Estimates, from a fitted model

# ML-estimated volume per atom [Å³]; ML-estimated heat of formation [eV/atom]; ML-estimated volume modulus [GPa]; ML-estimated Debye temperature [kelvin]; ML-estimated thermal conductivity [W/mK]
CsAlBHI2O9: 14.49 -1.59 33.8 280 1.00
K3Ag3Fe2F12: 15.40 -2.31 47.8 260 1.04
AlH9C3: 10.14 -0.14 8.4 330 3.83
Sr2Ru0.35Fe0.65O4 (I4/mmm): 13.62 -2.54 130 430 2.40
CsEr2AsS7: 25.6 -1.36 30.7 220 0.84
TmScFe4: 15.21 -0.22 124 350 14.1
IrCl11O3: 24.3 -0.40 10.0 160 1.46
BaBiO2(PO3): 15.45 -2.49 54 290 1.52